Estimated by a model fitted to DFT

| Compound | Space group | System | Functional | Result |
|---|---|---|---|---|
| CuAu-I ordered InGaAs2 | P-4m2 | Hf on In's site next to Na on Ga's site, an ordered alloy | ML-predicted HSE06 | pairing energy for Fermi energy at the valence band edge (> 0 is attractive) 0.33 eV |
| wurtzite aluminum nitride | P6₃mc | Sc–Mn complex (Sc_Al–Mn_Al) | estimated HSE06 | pairing energy for neutral pair from neutral constituents (> 0 is attractive) 0.12 eV |
| carbon | Fd-3m | N–F complex (Nᵢ–Fᵢ) | surrogate HSE06 | pairing energy for Fermi energy at the conduction band edge (> 0 is attractive) 0.14 eV |
| monoclinic HfO2 | P21/c | C on O's site next to interstitial Be | surrogate HSE06 | pairing energy for C_O²⁻ + Beᵢ⁰ → (C_O–Beᵢ)²⁻ (> 0 is attractive) 0.65 eV |
| rutile SnO2 | P42/mnm | Mo on Sn's site next to interstitial Cr | ML-HSE06 | pairing energy for Mo_Sn⁺ + Crᵢ⁺ → (Mo_Sn–Crᵢ)²⁺ (> 0 is attractive) 0.48 eV |
| bixbyite indium sesquioxide | - | Zn–Br complex (Zn_In–Br_O) | ML-estimated HSE06 | pairing energy for neutral pair from neutral constituents (> 0 is attractive) 2.92 eV |
| 4H-silicon carbide | P6₃mc | Li–W complex (Liᵢ–W_Si) | ML-predicted HSE06 | pairing energy for W_Si⁰ + Liᵢ⁺ → (W_Si–Liᵢ)⁺ (> 0 is attractive) 0.59 eV |
| wurtzite GaN | P63mc | Fe on Ga's site next to Nb on Ga's site | surrogate HSE06 | pairing energy for Fe_Ga⁰ + Nb_Ga⁰ → (Fe_Ga–Nb_Ga)⁰ (> 0 is attractive) 0.69 eV |
| c-silicon | - | Fe–Se complex (Feᵢ–Se_Si) | ML-estimated HSE06 | pairing energy for neutral pair from neutral constituents (> 0 is attractive) 0.57 eV |
| zinc-blende gallium(III) phosphide | F-43m | F–Cd complex (Fᵢ–Cd_Ga) | ML-HSE06 | pairing energy for neutral pair from neutral constituents (> 0 is attractive) 1.04 eV |
| monoclinic gallia | - | Sn–P complex (Sn_Ga–P_O) | ML-predicted HSE06 | pairing energy for Fermi level at the host's own trapped hole's level (> 0 is attractive) -1.65 eV |
| HfZrO4 | Pc | Y on Hf's site next to a vacancy of Hf, an ordered alloy | estimated HSE06 | pairing energy for Fermi energy at mid-gap (> 0 is attractive) -0.45 eV |